Estimates from a network trained on simulations for materials that may not exist

ML-r²SCAN run on Mn (P4132), dilute Ag solute finished: heat of solution from its element = 0.5 eV